{"compound": "Co6ZnAl5", "space_group": "Cmmm", "system": "(001) surface", "method": "ML-DFT (r2SCAN)", "surface energy [J/m2]": 2.6}